According to ML-r²SCAN, Al2ZnGeN4 (I-42m, tetragonal) has a highest longitudinal phonon frequency at gamma of 860 cm-1.

At the ML-r2SCAN shifted to the HSE06 gap level, Al2CaF8 (P-31m) shows an efficiency of an ideal solar cell 0.5 μm thick by direct absorption of 0 %.